Rough figures, taken from calculations and perturbed at random

HfO2 [Pca21], substitutional C on the O sublattice paired with Mg replacing a Hf atom by approximate HSE06 => ε(+4/+2) measured down from the conduction band edge 4.52 eV
In0.5Ga0.5As, with In and Ga in alternate (001) planes (the real alloy is mostly random), V_In defect as a nearest neighbour of a single Sn atom replacing In by approximate HSE06 (remark: Sn_In–v_In can rearrange into a lower defect) => E_C − ε(-1/-2) 0.39 eV
cubic In2O3, complex of N in place of one O atom and a F atom at an interstitial site by approximate HSE06 (remark: N_O–F_i(+1) can rearrange into a lower defect; the host may rearrange around N_O–F_i(+1); N_O–F_i(0) can rearrange into a lower defect; the host may rearrange around N_O–F_i(0); N_O–F_i can rearrange into a lower defect) => ε(+1/0) measured down from the conduction band edge 0.61 eV
HfZrO4 [Pc], W on Hf's site next to a vacancy of Zr, an ordered alloy by approximate HSE06 (remark: a level of W_Hf–v_Zr may be missing) => CBM-referenced depth of ε(-2/-3) 2.05 eV